Surrogate-model predictions

4H-SiC, complex of substitutional strontium on the carbon sublattice and a Ti_C substitution
functional: ML-estimated HSE06
remark: shallow levels aren't counted
ε(+4/+2) above the valence band maximum: 0.38 eV

wurtzite ZnO, Sn at a Zn site next to Te substituting for O
functional: ML-HSE06
remark: shallow levels aren't counted
thermodynamic charge transition level (+2/+1) from the valence band: 2.38 eV

low quartz (SiO2), N_O substitution next to yttrium replacing a silicon atom
functional: ML-predicted HSE06
remark: shallow levels aren't counted
ε(+3/+2) above the valence band maximum: 0.46 eV

β-Si3N4, complex of an empty N lattice site and the La-on-Si substitution at nearest-neighbour separation
functional: ML-HSE06
remark: shallow levels aren't counted
transition level above valence band (0/-1): 3.46 eV

monoclinic HfO2, extra, interstitial manganese atom beside a hydrogen atom at an interstitial site
functional: estimated HSE06
remark: shallow levels aren't counted
transition level above valence band (+1/0): 3.64 eV

sapphire (Al2O3), 1NN complex of the As-on-Al substitution with a single Ba atom replacing Al
functional: ML-predicted HSE06
remark: shallow levels aren't counted
-1/-3 level, VBM-referenced: 6.38 eV

hexagonal GaN, Cl_i defect paired with the N vacancy at nearest-neighbour distance
functional: surrogate HSE06
remark: shallow levels aren't counted
thermodynamic +1/0 level above the valence band: 2.09 eV

monoclinic ZrO2, nearest-neighbor pair of a Mn interstitial and a Cl_i interstitial
functional: ML-predicted HSE06
remark: shallow levels aren't counted
+5/+4 charge-state transition energy above the VBM: 1.04 eV

A-type La2O3, Sc_La-H_i pair
functional: estimated HSE06
remark: shallow levels aren't counted
E(+1/-1) − E_VBM: 3.47 eV

diamond cubic Si [Fd3̄m, no. 227], complex formed by C in an interstitial position and substitutional vanadium
functional: ML-HSE
remark: shallow levels aren't counted
transition level above valence band (+1/0): 0.29 eV

anatase TiO2, Be_i-Mn_i pair
functional: ML-predicted HSE06
remark: shallow levels aren't counted
position of the +3/+2 level above the VBM: 3.11 eV

rhombohedral perovskite LaAlO3, Mo_Al-P_O pair
functional: ML-predicted HSE06
remark: shallow levels aren't counted
+6/+4 charge-state transition energy above the VBM: 1.29 eV

rutile GeO2 [P42/mnm], complex of a Cl_O substitution and Cu at a Ge site
functional: ML-HSE06
remark: shallow levels aren't counted
0/-1 level, VBM-referenced: 1.12 eV

wurtzite AlN, Ti on the Al site beside substitutional Na on the Al sublattice
functional: ML-HSE06
remark: shallow levels aren't counted
ε(0/-1) − E_V: 1.22 eV

zinc-blende GaP [F-43m], Be_Ga-V_P pair
functional: ML-predicted HSE06
remark: shallow levels aren't counted
-1/-2 level relative to the VBM: 1.73 eV

fluorite CaF2, substitutional copper on the calcium sublattice next to the fluorine vacancy
functional: ML-estimated HSE06
remark: shallow levels aren't counted
+2/+1 level relative to the VBM: 1.1 eV